Cs4CTe3 (space group No. 166), (10-14) surface plane by ML-r2SCAN -> specific surface energy 0.14 J m⁻²
Ge6OC7 (space group No. 160), (0001) surface plane by ML-r2SCAN -> specific surface energy 1.10 J m⁻²